Estimated by a model fitted to DFT

Fm-3m K2Se (110)/Pnma GaO2H (100) by ML-predicted r2SCAN+rVV10 -> work per unit area to separate the interface into two free surfaces 0.53 J/m2
P21/m ZrS3 (001)/Cc Cu2SiS3 (010) by ML-predicted r2SCAN+rVV10 -> work per unit area to separate the interface into two free surfaces 0.28 J/m2
film of Pd (111) on β-NaFeO2-type LiGaO2 (010) by ML-predicted r2SCAN+rVV10 (remark: this method failed a lab check: a work of adhesion's change between two substrates) -> reversible work per unit area to separate the interface into two free surfaces 1.41 J/m2
Fm-3m Ag (111)/Pm-3n V3Ge (100) by ML-predicted r2SCAN+rVV10 -> work per unit area to separate the interface into two free surfaces 2.37 J/m2
P63/mmc La(0001) on Fm-3m PtIn2(110) by ML-predicted r2SCAN+rVV10 -> work per unit area to separate the interface into two free surfaces 2.48 J/m2
C2/m Pt3Si (110)/Pm-3m MgAg (111) by ML-predicted r2SCAN+rVV10 -> work per unit area to separate the interface into two free surfaces 2.96 J/m2
film of Pb (111) on Ta-terminated ε-Fe2N-type Ta2N (0001) by ML-predicted r2SCAN+rVV10 (remark: this method has passed no lab check, and failed one on pairs that react) -> reversible work per unit area to separate the interface into two free surfaces 2.71 J/m2
P-3m1 NiTe2 (0001)/I4/mcm TlInSe2 (110) by ML-predicted r2SCAN+rVV10 (remark: this method failed a lab check: work of separation) -> work per unit area to separate the interface into two free surfaces 0.36 J/m2
P63/mmc Sr (10-10)/P63/mmc LaSeF (0001) by ML-predicted r2SCAN+rVV10 (remark: this method failed a lab check: work of separation) -> work per unit area to separate the interface into two free surfaces 1.42 J/m2
I-42d CuAlS2 (110)/C2/c BiO2 (100) by ML-predicted r2SCAN+rVV10 -> work per unit area to separate the interface into two free surfaces 0.91 J/m2
P63/mmc WSe2 (0001)/I4/mcm KInTe2 (100) by ML-predicted r2SCAN+rVV10 -> work per unit area to separate the interface into two free surfaces 0.22 J/m2
film of Be (0001) on Si-terminated A15-type V3Si (111) by ML-predicted r2SCAN+rVV10 (remark: this method has passed no lab check, and failed one on pairs that react) -> reversible work per unit area to separate the interface into two free surfaces 3.32 J/m2
Pm-3n Nb3Au(100) on Fm-3m LuN(100) by ML-predicted r2SCAN+rVV10 (remark: this method failed a lab check: work of separation) -> work per unit area to separate the interface into two free surfaces 2.21 J/m2
P4/ncc Sr3SiO5 (110)/P63/mmc Na3Sb (10-10) by ML-predicted r2SCAN+rVV10 -> work per unit area to separate the interface into two free surfaces 1.31 J/m2
I4/mcm Pt3Ge (101)/P21/c MoO2 (010) by ML-predicted r2SCAN+rVV10 -> work per unit area to separate the interface into two free surfaces 1.62 J/m2
Fd-3m ZnAl2S4 (110)/R-3m RbTmS2 (0001) by ML-predicted r2SCAN+rVV10 -> work per unit area to separate the interface into two free surfaces 0.35 J/m2